At the ML-r2SCAN+rVV10 level, Ag3NbS4 (P-43m) shows a formation energy per atom of -0.53 eV atom⁻¹.